Estimates, from a fitted model

Columns: ML-estimated bulk modulus [gigapascals]; ML-estimated highest Raman-active frequency [cm⁻¹]
SnRbS3 (P-1) 18.6 381
Ru5N2 303 615
TeAs2 45.8 216
V5TmS14 43.1 503
LiPrC2O6 79 1502
CeIr1.7Ru0.3 190 251
Li3Fe5O9 (C2/c) 144 676
Mg0.215Fe0.6858Cr0.0762O 160 585
EuGe2Sb2 41.6 201
Te4PbO9 (C2/c) 41.6 756
Ca5P3O12.37F0.63H0.025 95 1181
YbBaGe4N7 146 901
Ca12Nb6TeO29 114 834
LaSn2.35Pb0.65 52 145
AlZn2PN4 196 988
K2SrC2O6 40.9 1421
Pd0.42Pt0.58 (P6_3/mmc) 251 218
Rh0.67Se1.92S0.08 94 311
cerium diphosphide (CeP2) 79 378
NiLaLi2HO3 78 1556
Ge0.4Al0.6 72 333
Al0.28Fe0.72S2H 42.6 1453
Pr2Ti2O7 169 773
CaRu2O4 190 658
SrGe5 56 224
VSi3Rh 173 459
AgFe0.98Co0.02Sb 82 211
Nb3Sn0.27Ge0.63 171 225
Be0.85Ba0.15Se 64 565
La3KCl10 32.2 246
Na2TeCl6 16.3 302
CoFeVGe 202 260